Neural-network predictions for known or invented materials (not simulated directly)

With ML-DFT-r2SCAN, we obtain for the (01-1) surface of YNb3GaW (P-1) a work function of 3.62 eV.
Calculations on CrTi3(PO4)6 (P212121) with ML-DFT-r2SCAN yield a bulk modulus of 56 GPa.